compound	space group	theory	C66 [GPa]
Se4SiTh	I41/a	ML-r²SCAN	27.6
Sr6Ge5N2	Pmmn	ML-r²SCAN	33.1
Au4Ba3Ga4	Immm	ML-r²SCAN	17.4
MnSb4SnTl2	I-42m	ML-r2SCAN+rVV10	19.6
Sb5Y6	P42/mcm	ML-r²SCAN	51.7
CuGaPt3	Cmcm	ML-r²SCAN	99.3
AgInP2S7	P21/c	ML-r²SCAN	15.4
BiSSbTeY4	P2/m	ML-r²SCAN	42.5